Machine-learning estimates, not calculations

alpha-Al2O3 [R-3c], pair made of nitrogen at the oxygen position and an interstitial chlorine atom (N_O–Cl_i) / surrogate HSE06 / binding energy (energy cost of separating the pair) for N_O′ + Cl_i^× → (N_O–Cl_i)′: 0.53 eV
baddeleyite (O2Zr), pair made of lanthanum at the zirconium position and silicon at the oxygen position (La_Zr–Si_O) / estimated HSE06 / binding energy (energy cost of separating the pair) for neutral pair from neutral constituents: 3.03 eV
alpha-quartz GeO2 [P3_121], pair made of magnesium at the germanium position and yttrium at the germanium position (Mg_Ge–Y_Ge) / estimated HSE06 / binding energy (energy cost of separating the pair) for n-type limit, EF = Ec: -1.33 eV
alpha-quartz O2Si, pair made of selenium at the oxygen position and an interstitial fluorine atom (Se_O–F_i) / surrogate HSE06 / binding energy (energy cost of separating the pair) for Se_O^• + F_i^• → (Se_O–F_i)^••: 2.69 eV
MgO [Fm-3m], interstitial Be next to interstitial Fe / ML-predicted HSE06 / binding energy (energy cost of separating the pair) for Be_i^•• + Fe_i^••• → (Be_i–Fe_i)^•••••: -1.87 eV
monoclinic Ga2O3, pair made of iodine at the oxygen position and lithium at the gallium position (I_O–Li_Ga) / surrogate HSE06 / binding energy (energy cost of separating the pair) for n-type limit, EF = Ec: 1.8 eV
A-La2O3, pair made of molybdenum at the lanthanum position and titanium at the lanthanum position (Mo_La–Ti_La) / ML-estimated HSE06 / binding energy (energy cost of separating the pair) for Mo_La′′′ + Ti_La′ → (Mo_La–Ti_La)′′′′: 0.25 eV
4H-CSi, pair made of phosphorus at the carbon position and tellurium at the silicon position (P_C–Te_Si) / ML-predicted HSE06 / binding energy (energy cost of separating the pair) for neutral pair from neutral constituents: 0.5 eV